We used a machine-learned model to estimate what the named method would give for every value below; these are not calculations or measurements. Some random noise has been added.

At the surrogate HSE06 level, the complex binding energy (sum of the two neutral formation energies minus that of the neutral pair) for Ag at a site normally held by Si in the first coordination shell of one Ga atom in place of a host Ge atom in SiGe, ordered as zinc blende (the real alloy is random) is 0.3 eV.
Within surrogate HSE06, the trap binding energy (last interstitial only, all species neutral, positive if trapped) for the defect in Ge (Fd-3m) made by adding a single Co interstitial to a vacancy whose nearest neighbours include four C comes to 2.09 eV.
In the case of the Ta(110)/YTaO4(010) (M′-fergusonite structure) stack with S impurities at 1.9e14 cm⁻² between the layers (remark: not checked against measurements), the interfacial work of separation (both surfaces relaxed, impurity retained by the one that binds it more strongly) from surrogate r2SCAN is 1.0 J/m².
The surrogate HSE06 functional places the cumulative binding energy for a vacancy with two Sn and one As on neighbouring lattice sites in Ge (Fd-3m) (remark: all defects neutral) at about 2.9 eV.
The interfacial segregation energy (energy at the preferred interface site, taking the semiconductor interior as zero) that surrogate r2SCAN assigns to an extra Mo atom between lattice sites at an interface site in the Zr/Ge(111) stack (remark: an idealized interface) is about -3.48 eV.
Turning to the W(110)/orthorhombic perovskite-type LaScO3(100) boundary decorated with a sheet density of 1.3e15 N atoms per cm² (remark: not checked against measurements), the surrogate r2SCAN relaxed work of adhesion amounts to 0.2 J/m².
Surrogate HSE06 predicts the pairwise binding energy for the nearest-neighbour configuration of Fe substituting for Ge and substitutional Mg on the Ge site in germanium (remark: all defects neutral) to be 0.54 eV.
The surrogate r2SCAN data give the segregation energy (best interface site versus semiconductor bulk, negative values favour pile-up) for Sn on a host lattice site at the interface between K and Si(111) (remark: an idealized interface) as -0.6 eV.
Going by surrogate r2SCAN, the segregation energy (energy change on moving the dopant from inside the semiconductor to its most stable interface site) for a single Au interstitial at the boundary between SiGe(001) and a film of Pd2Ge (remark: an idealized interface) should be about -2.74 eV.
[surrogate HSE06] The binding energy for HfO2 (P21/c) with one Fe atom in an interstitial position sitting right next to interstitial Cr (remark: all defects neutral) is 0.70 eV.
The surrogate r2SCAN result for the separation energy per unit area (after relaxation, impurity kept on the side that minimizes the energy) of the interface between RuAl(110) and Re-ended ReB2(0001) (rhenium diboride structure) containing O at a coverage of 0.62 ML (remark: not checked against measurements) is 1.1 J/m².
The surrogate r2SCAN prediction for the segregation energy (dopant energy at the best interface site minus that inside the semiconductor) of F at an interstitial site at the boundary between Si(001) and a film of ScPd2Ga (remark: an idealized interface) is about -1.5 eV.
For a vacant O site in the first coordination shell of Nb occupying one Al site in θ-Al2O3, the surrogate HSE06 neutral complex binding energy is about 1.0 eV.
The value we adopt for the surrogate r2SCAN work of separation (relaxed separated slabs minus the joined interface, per unit area, with the impurity on its preferred side) of the interface between NiAl(110) and HfO2(111) (baddeleyite structure) containing 9.6 S atoms per square nanometre (remark: not checked against measurements) is 0.1 J/m2.
